Estimated by a model fitted to DFT

{"formula": "CrB(021) [Cmcm] on top of TiO2(110) [P42/mnm]", "xc": "ML-predicted r2SCAN+rVV10", "remark": "this method failed a lab check: work of separation", "work of separation (WoS) [J/m²]": 2.57}
{"formula": "HgIn(01-12) [R-3m] on top of RuO2(100) [P42/mnm]", "xc": "ML-predicted r2SCAN+rVV10", "work of separation (WoS) [J/m²]": 1.41}
{"formula": "Li2O(111) [Fm-3m] on top of Ta2O5(100) [C2/c]", "xc": "ML-predicted r2SCAN+rVV10", "work of separation (WoS) [J/m²]": 1.07}
{"formula": "Mo(100) [Im-3m] on top of BiInO3(110) [Pna21]", "xc": "ML-predicted r2SCAN+rVV10", "remark": "this method failed a lab check: work of separation", "work of separation (WoS) [J/m²]": 2.31}